formula & symmetry & theory & remark & result \\
\hline
NaScMo2O8 & C2/c & ML-HSE06 hybrid DFT & - & electronic part of the relative permittivity (ε$_{el}$) 3.92 \\
Sr$_{3}$Pb$_{3}$Bi$_{6}$Te$_{16}$ & R$\bar{3}$m, no. 166 & ML-r2SCAN+rVV10 & - & formation energy from the elements -0.63 eV per atom \\
CaSnAs$_{2}$ & I$\bar{4}$2d, no. 122 & ML-r2SCAN+rVV10 & without LO-TO splitting & maximum zone-center phonon frequency (no LO-TO splitting) 247 cm-1 \\
α-Al(100) on rhombohedral Bi$_{2}$Te$_{2}$S(0001) & - & ML-r2SCAN+rVV10 with HSE06 band edges & this method failed a lab check & n-type Schottky barrier -0.76 eV \\
NbSbC$_{20}$Br$_{4}$Cl$_{2}$F$_{28}$ & P$\bar{1}$, no. 2 & ML-r2SCAN+rVV10 & - & compression modulus 11.2 GPa \\
Pu2C3-type Y$_{2}$C$_{3}$(100) on tetragonal WO$_{3}$(001) & - & ML-r2SCAN+rVV10 with HSE06 band edges & this method failed a lab check & n-type Schottky barrier -0.88 eV \\
Rb$_{2}$LiYCl$_{6}$ & Fm$\bar{3}$m, no. 225 & ML-r2SCAN+rVV10 & - & effective mass of electrons 1.86 m0 \\
K$_{10}$Se$_{2}$SO$_{2}$ & P$\bar{4}$, no. 81 & ML-r2SCAN+rVV10 & without LO-TO splitting & maximum zone-center phonon frequency (no LO-TO splitting) 307 cm-1 \\